These calculated values have been blurred a little, so none is exact.

According to approximate HSE06, the transition level below conduction band (0/-2) for a substitutional Ga impurity at the Sn site adjacent to a substitutional N impurity at the O site in tetragonal tin monoxide equals -0.3 eV.
Within approximate HSE06, the migration barrier (within the (1 0 0) plane) for interstitial Mn diffusion in monoclinic hafnium oxide (P21/c, charge state +3, unpaired electrons: 4) comes to 2.94 eV.
Here the binding energy (positive if they attract) (between neutral defects) for a substitutional Ta impurity at the Hf site adjacent to H at an interstitial site in m-hafnium oxide is given by approximate HSE06 as 2.40 eV.
Going by approximate r²SCAN+rVV10, the work of separation for K(110) bonded to B-terminated ScB2(0001) should be about 1.74 J/m².
System: a substitutional Sr impurity at the Hf site adjacent to an O-site vacancy in monoclinic hafnium oxide (remark: the host may rearrange around Sr_Hf(0)); functional: approximate HSE06; binding energy (positive if they attract) (between neutral defects): about 6.97 eV.
For a substitutional C impurity at the O site adjacent to a substitutional La impurity at the Hf site in polar orthorhombic hafnium oxide (Pca21), the approximate r2SCAN transition level above valence band (0/-1) is about 2.55 eV.
Note on O migration by the interstitial mechanism in SiC (P63mc, 4H, charge 0): upper bound on the migration barrier (in all three dimensions) with approximate r2SCAN is 2.81 eV.
Next is the interface of LaGaO3 with LaScO3 on BaTiO3(001), where approximate dielectric-dependent hybrid with spin–orbit coupling puts the hole barrier from the first layer into the second at -0.15 eV.
